ML estimates for materials that may not exist.

With ML-r²SCAN+rVV10 and r²SCAN, we obtain for ordered Ba₂Cd₂.₂₅Hg₀.₇₅Se₅ (No. 119) a hole Fröhlich coupling constant of 2.59.

With ML-r²SCAN+rVV10 and r²SCAN, we obtain for ordered W₀.₅Mo₀.₅Se₀.₅S₁.₅ (No. 187) a hole Fröhlich coupling constant of 0.0128.